Neural-network predictions for possibly hypothetical materials

ML-r2SCAN+rVV10 with HSE06 band edges gives fcc Cu(100)/orthorhombic AlGaN2(100) [wurtzite (11-20)] (remark: this method failed a lab check) an n-type Schottky barrier of 2.08 eV.
ML-r2SCAN+rVV10 with HSE06 band edges predicts that D022 NbGa3(001)/Th3P4-type Th3Sb4(110) (remark: this method failed a lab check) has an n-type Schottky barrier of -0.19 eV.
ML-r2SCAN+rVV10 with HSE06 band edges gives tetragonal FePt(101)/columbite CaNb2O6(010) (remark: this method failed a lab check) an n-type Schottky barrier of 1.34 eV.
ML-r2SCAN+rVV10 with HSE06 band edges predicts that I4/m Ti5Se4(110) on R-3m YOF(0001) (remark: this method failed a lab check) has an n-type Schottky barrier of 1.88 eV.
ML-r2SCAN+rVV10 with HSE06 band edges gives TaN(10-10) [P-6m2]/spinel ZnRh2O4(111) (remark: this method failed a lab check) an n-type Schottky barrier of 1.55 eV.
ML-r2SCAN+rVV10 with HSE06 band edges gives tetragonal Nb3Si2(110)/orthorhombic Zr3N4(101) (remark: this method failed a lab check) an n-type Schottky barrier of 0.19 eV.
ML-r2SCAN+rVV10 with HSE06 band edges predicts that Pm-3m MgAu(100) on P42/mnm TiO2(101) (remark: this method failed a lab check) has an n-type Schottky barrier of 0.38 eV.
ML-r2SCAN+rVV10 with HSE06 band edges gives fcc Rh(111)/hexagonal Na3Sb(0001) (remark: this method failed a lab check) an n-type Schottky barrier of -0.31 eV.
ML-r2SCAN+rVV10 with HSE06 band edges gives hexagonal HfB2(0001)/orthorhombic Ba2ZnBi2(011) (remark: this method failed a lab check) an n-type Schottky barrier of 0.24 eV.
ML-r2SCAN+rVV10 with HSE06 band edges predicts that L21 Co2MnGe(100)/orthorhombic MgB7(001) (remark: this method failed a lab check) has an n-type Schottky barrier of 0.90 eV.
ML-r2SCAN+rVV10 with HSE06 band edges predicts that Fm-3m Au(100) on I-42m NiSi3P4(102) (remark: this method failed a lab check) has an n-type Schottky barrier of 0.54 eV.
ML-r2SCAN+rVV10 with HSE06 band edges gives trigonal Sb2Te(0001)/rhombohedral Ba2PCl(10-14) (remark: this method failed a lab check) an n-type Schottky barrier of 1.08 eV.